formula; space group; case; theory; remark; result
indium nitrate; Cc, no. 9; point defect Mg(In); ML-DD-RSH-CAM; further charges may be stable; acceptor ionization energy (0/−1) 2.86 eV
NaAsSe2; Cc; As vacancy, in the growth that favours it most; ML-r²SCAN with HSE06 band edges; further charges may be stable; defect formation energy E^f for a mid-gap Fermi level 0.97 eV
Ba2B4Se13; P21/c; Br on Se's site; ML-DD-RSH-CAM; further charges may be stable; E(+1/0) - E_VBM 1.08 eV
(011̄2)-oriented cobalt(II) hexafluorosilicate surface; R3̄, no. 148; from the bulk band edges; ML-r²SCAN+U; -; valence band maximum below the vacuum level 8.77 eV
26.4La₂O₃·43.2SiO₂·21.6TiO₂·8.8Al₂O₃ glass; -; -; an ML model of a learned potential; -; dens. 4.41 g/cm³
NaLaCdS₃ (sodium lanthanum cadmium sulfide); Cmcm, no. 63; -; ML-r²SCAN+rVV10, without spin-orbit coupling, averaged at 300 K, over all directions; -; direction-averaged hole mass 1.83 m_0
hexagonal Hf(0001)/cubic YB₆(111) interface; -; -; ML-r²SCAN+rVV10; this method failed a lab check; interfacial work of separation 3.78 J/m2
crystalline Tc₃Ta electrode on HfO₂; -; -; ML-DFT-r2SCAN; "a learned potential made the glass; this method failed a lab check"; effective metal work function 4.12 eV
Te₀.₅₇Al₀.₃₁Sr₀.₁₂O₁.₅₇₄N₀.₁ glass; -; -; ML-DFT-r2SCAN; a learned potential made the glass; predicted band gap E_g including band-tail states 2.58 eV
La₂Si₄O₁₁; P2₁, no. 4; -; ML-HSE06, on the structure from r²SCAN; -; electronic contribution to the relative permittivity at the HSE06 level 2.84
CaAcO₂ (calcium actinium oxide); P4/mmm, no. 123; -; ML-DFT-PBEsol; -; formation enthalpy -2.81 eV per atom
Zn(0001) on MgTiO₃(101̄4) (ilmenite structure); -; -; ML-r²SCAN+rVV10 with HSE06 band edges; -; E_c − E_F at the interface 0.90 eV